Estimates, from a fitted model

For each compound: ML-estimated formation enthalpy [eV per atom]; ML-estimated nanoindentation hardness [GPa]; ML-estimated melting point [K]; ML-estimated highest phonon frequency [cm⁻¹]; ML-estimated bulk modulus [GPa]
Hf4C3SN6 | -1.17 9.9 2000 1682 149
YFe | -0.05 2.45 1400 217 72
FeMoIO4 | -1.61 3.51 1100 905 34.9
AsRh3Mo4 (I-42m) | -0.22 7.9 1800 305 280
BO9Tb3Te | -3.04 8.1 1900 1130 153
CdAgBrO | -0.84 1.12 1000 452 53
MgMn2 | 0.00 5.1 1400 320 84
Sr5As4 | -1.25 2.41 1800 211 45.5
Li2CdO2 | -1.76 3.51 1500 531 91
ZnH4Cl2O2 | -1.19 0.90 450 2843 18.9
SrTaC2 | -0.34 10.7 2400 963 128
Li2CaSiF8 | -3.66 2.49 860 703 59
CsGe3 | -0.19 2.13 790 276 23.2
TlNa9Te5 | -0.96 0.87 1100 176 20.8
Zn0.96Sb0.04S | -1.01 2.28 1800 323 75
SeFeO4 | -1.18 4.26 960 937 55